# Values estimated by a neural network for real and hypothetical materials (not first-principles results)

Crystal, Theory, Remark, Electron barrier [eV]
"Nb5Te4(100) [I4/m] on CaMg2As2(0001) [P-3m1], lattice match 2", ML-r²SCAN+rVV10 with HSE06 band edges, this method failed a lab check, 1.65